Ta (space group Im-3m, cubic), Nb at infinite dilution
functional: ML-r²SCAN
solution energy relative to the elemental solute: 0.06 eV

Al3Sc (111) bonded to CoSi (001)
functional: ML-r²SCAN+rVV10
remark: this method failed a lab check
W_sep: 2.91 J/m^2

amorphous In61Si39 oxide
functional: ML-r²SCAN
remark: a learned potential made the glass
static k value: 10.8

amorphous Ga-doped HfO2 (5 cation % Ga)
functional: ML-r²SCAN+rVV10
remark: a learned potential made the glass
volumetric mass density: 9.36 g/cc

Ba1 Co4 Si19 Sr3 (space group P-3, trigonal)
functional: ML-r²SCAN+rVV10
estimated Eg: 0.00 eV

amorphous Al2O3 with a crystalline Zr3HfN4 overlayer, with 2 interfacial O atoms per nm²
functional: ML-r²SCAN
remark: a learned potential made the glass; this method failed a lab check
effective work function: 3.76 eV

Pd1 Te1 Zr1 (space group F-43m, cubic), (110) facet
functional: ML-r²SCAN
work function: 3.88 eV

amorphous HfO2 with a crystalline AuC overlayer, with 4.5 interfacial O atoms per nm²
functional: ML-r²SCAN
remark: a learned potential made the glass; this method failed a lab check
effective work function: 5.10 eV